ML-r²SCAN predicts that AuPd on amorphous Al2O3 with 7 O/nm² between them (remark: a learned potential made the glass; this method failed a lab check) has an EWF of 6.49 eV.
ML-r²SCAN gives Hf3Ni on amorphous Al2O3 (remark: a learned potential made the glass; this method failed a lab check) an EWF of 3.67 eV.
ML-r²SCAN gives AgAu on amorphous ZrO2 (remark: a learned potential made the glass; this method failed a lab check) an EWF of 4.36 eV.
ML-r²SCAN gives largely disordered Mg₃Mo/amorphous ZrO₂, interfacial oxygen 7 nm⁻² (remark: a learned potential made the glass; this method failed a lab check) an EWF of 3.46 eV.
ML-r²SCAN predicts that largely disordered LaW/amorphous ZrO₂, interfacial oxygen 7 nm⁻² (remark: a learned potential made the glass; this method failed a lab check) has an EWF of 3.39 eV.
ML-r²SCAN predicts that Hf3In on amorphous ZrO2 (remark: a learned potential made the glass; this method failed a lab check) has an EWF of 3.71 eV.
ML-r²SCAN predicts that Nb₃Al/amorphous SiO₂ (remark: a learned potential made the glass; this method failed a lab check) has an EWF of 3.98 eV.
ML-r²SCAN gives Ru₃Al/amorphous HfO₂ (remark: a learned potential made the glass; this method failed a lab check) an EWF of 4.19 eV.
ML-r²SCAN predicts that CdNi/amorphous ZrO₂ (remark: a learned potential made the glass; this method failed a lab check) has an EWF of 3.89 eV.
ML-r²SCAN gives largely disordered Mo/amorphous ZrO₂, interfacial oxygen 2 nm⁻² (remark: a learned potential made the glass; this method failed a lab check) an EWF of 4.06 eV.
ML-r²SCAN predicts that Mo₃Sr/amorphous ZrO₂, interfacial oxygen 7 nm⁻² (remark: a learned potential made the glass; this method failed a lab check) has an EWF of 3.52 eV.
ML-r²SCAN predicts that BiRe on amorphous Al2O3 (remark: a learned potential made the glass; this method failed a lab check) has an EWF of 4.23 eV.
ML-r²SCAN gives Ru₃Os/amorphous Al₂O₃, interfacial oxygen 2 nm⁻² (remark: a learned potential made the glass; this method failed a lab check) an EWF of 4.85 eV.
ML-r²SCAN predicts that Be3Ni on amorphous ZrO2 (remark: a learned potential made the glass; this method failed a lab check) has an EWF of 3.74 eV.
ML-r²SCAN gives crystalline Mo₃Pd/amorphous HfSiO₄ (remark: a learned potential made the glass; this method failed a lab check) an EWF of 4.37 eV.
ML-r²SCAN gives Ca₃Ta/amorphous ZrO₂, interfacial oxygen 2 nm⁻² (remark: a learned potential made the glass; this method failed a lab check) an EWF of 3.51 eV.